ML estimates for materials that may not exist.

[ML-r2SCAN+rVV10] TlLa8Al3N12 [P-1, #2]: estimated band gap = 1.73 eV
[ML-r²SCAN] Si4CuP [P4/mcc], neutral Si vacancy, Si-rich: formation energy = 1.85 eV
[ML-r²SCAN] Re2Ni3B12 [P2/m], neutral Ni vacancy, Ni-rich: formation energy = 1.68 eV
[ML-r²SCAN] Ta30Ga18Sb20Te32 glass (at.%) (remark: a learned potential made the glass): static dielectric constant = 21.8
[ML-r2SCAN with hybrid band edges] Sc0.6Nb0.4O1.9/Si insulator-semiconductor interface (remark: a learned potential made the glass; this method failed a lab check): electron barrier = 0.61 eV
[ML-r²SCAN] InNi6Ga [P4/mmm], (103) surface: work function = 4.54 eV
[ML-r²SCAN] amorphous Sr88Si12 oxide (remark: a learned potential made the glass): formation energy = -2.90 eV/atom
[ML-r2SCAN+rVV10] FrLa2I2 [P-3m1]: bulk modulus = 19.5 GPa
[ML-r2SCAN+U] W3Mo2O15 [P2_1/m, #11], at 300 K: isotopically pure lattice thermal conductivity = 4.6 W/(m K)
[ML-r²SCAN] BeTi deposited on HfO2 (remark: a learned potential made the glass): unrelaxed work of separation = 3.90 J/m²
[ML-r²SCAN] RuBe3(20-21) slab [P6_3/mmc, #194]: surface energy = 2.26 J/m2
[ML-r²SCAN] Y6MgInNi [Immm]: formation energy = -0.23 eV/atom
[ML-r2SCAN+rVV10 with HSE06 band edges] CsAsSe2 [Pbca, #61], platinum incorporated on the arsenic sublattice (remark: further charges may be stable): transition level above valence band (0/-1) = 0.75 eV
[ML-r²SCAN] CaGdO(PO4) [P-1, #2], at 300 K: isotopically pure lattice thermal conductivity = 2.21 W/(m K)
[ML-r2SCAN+rVV10] ZnBa8 [I4/mmm, #139]: shear modulus = 6.0 GPa
[ML-r²SCAN] Si2C3 [C2/m, #12]: mean lattice thermal conductivity with one isotope of each element at 300 K by the Boltzmann equation in r2SCAN = 70 W/(m K)
[ML-r²SCAN] Sc2MoAl3 [P63/mmc], (0001) surface: surface energy = 1.81 J/m2
[ML-r²SCAN] Cs12Ni3Sb2As12Ru4 [Pnnm, #58]: estimated band gap = 0.21 eV
[ML-r2SCAN with hybrid band edges] amorphous Ca2Ga2O5 on Ge (remark: a learned potential made the glass; this method failed a lab check): electron barrier = 1.55 eV
[ML-HSE06] ZrSc6TiMn2P10 [Amm2, #38]: estimated band gap = 0.00 eV
[ML-r²SCAN] Ba2Pd4Sn3Sb [P-4m2, #115]: estimated band gap = 0.00 eV
[ML-r²SCAN] Mg8Cu2O15 [C2/c], (001) surface: surface energy = 0.83 J/m2
[ML-PBE0] ScHf2VO8 [Immm, #71]: static dielectric constant = 66
[ML-r2SCAN+rVV10 with HSE06 band edges] Nb3Pt(110) [Pm-3n]/YAlO3(001) [Pnma] interface (remark: this method failed a lab check): electron barrier = 3.05 eV
[ML-RPBE] Rh2PtGa2(10-12) slab [P-3m1, #164]: adsorption energy of C by RPBE = 2.44 eV
[ML-r2SCANh] Ta3Ni5Sb5 [C2, #5]: static dielectric constant = 21.9
[ML-r2SCAN with HSE06's shift] Ag24Si15Se61 glass (at.%) (remark: a learned potential made the glass; this method failed a lab check): estimated Tauc gap = 1.22 eV
[ML-r²SCAN] KBa2IrO6 [Fm-3m, #225]: bulk modulus = 77 GPa
[ML-r2SCAN+rVV10] La2H2ICl3 [P3m1]: mean electron effective mass = 6.2 m_e
[ML-r²SCAN] Ta2V2Co5 [I4/mmm]: plasma frequency = 2.64 eV
[ML-HSE06 + spin-orbit coupling] GaAs0.5Sb0.5/In0.5625Ga0.4375As0.0625P0.9375 heterostructure, pseudomorphic on InAs0.625Sb0.375(001) (remark: this method failed a lab check): hole barrier from the first layer into the second = 0.44 eV
[ML-r²SCAN] Mg3Cr2O9 [P21/m], (100) surface: surface energy = 0.61 J/m2